# Estimates from a network trained on simulations for known or invented materials

HfSi<sub>2</sub> on top of 6H-SiC (000-1) by ML-DFT-r2SCAN → interfacial energy 1.72 J/m^2
NiGa on AlGaSb2(110) by ML-DFT-r2SCAN → interfacial energy 0.76 J/m^2
PtAl2 on CdSe(000-1) by ML-DFT-r2SCAN → interfacial energy 0.57 J/m^2
ScSe on top of AlSb (001) by ML-DFT-r2SCAN → interfacial energy 0.14 J/m^2
MoNi<sub>3</sub> on top of GaN (0001) by ML-DFT-r2SCAN → interfacial energy 2.07 J/m^2
Cu<sub>2</sub>Sb on top of Ge (110) by ML-DFT-r2SCAN → interfacial energy 0.61 J/m^2
TiSe on top of AlGaAs<sub>2</sub> (110) by ML-DFT-r2SCAN → interfacial energy 0.78 J/m^2
YPt<sub>2</sub> on top of 6H-SiC (0001) by ML-DFT-r2SCAN → interfacial energy 1.17 J/m^2
CuS2 on ZnSe(001) by ML-DFT-r2SCAN → interfacial energy 0.24 J/m^2
Ti<sub>2</sub>Cu<sub>3</sub> on top of GaSb (110) by ML-DFT-r2SCAN → interfacial energy 0.14 J/m^2
RuZn<sub>3</sub> on top of Ge (110) by ML-DFT-r2SCAN → interfacial energy 0.85 J/m^2
VGe2 on Si(001), with segregated Te by ML-DFT-r2SCAN → interfacial energy 1.19 J/m^2
Ti on 3C-SiC(001) by ML-DFT-r2SCAN → interfacial energy 0.26 J/m^2
Ta2C on Si(001), with segregated Ba by ML-DFT-r2SCAN → interfacial energy 1.20 J/m^2
Pd<sub>5</sub>B<sub>2</sub> on top of InP (100) by ML-DFT-r2SCAN → interfacial energy 0.43 J/m^2
Nb<sub>3</sub>Au on top of GaAs (100) by ML-DFT-r2SCAN → interfacial energy 0.60 J/m^2
Au<sub>3</sub>In on top of CdZnTe<sub>2</sub> (001) by ML-DFT-r2SCAN → interfacial energy 0.38 J/m^2
CuAl on top of InP (110) by ML-DFT-r2SCAN → interfacial energy 0.95 J/m^2
HfRu on top of Ge (100) by ML-DFT-r2SCAN → interfacial energy 1.13 J/m^2
Nb on top of InP (110) by ML-DFT-r2SCAN → interfacial energy -0.68 J/m^2
ReB2 on H-terminated diamond(110) by ML-DFT-r2SCAN → interfacial energy 2.66 J/m^2
LaSe on top of CdSe (000-1) by ML-DFT-r2SCAN → interfacial energy -0.57 J/m^2
MoNi<sub>3</sub> on top of InAlAs<sub>2</sub> (001) by ML-DFT-r2SCAN → interfacial energy 0.82 J/m^2
Yb on top of diamond (100) by ML-DFT-r2SCAN → interfacial energy 2.84 J/m^2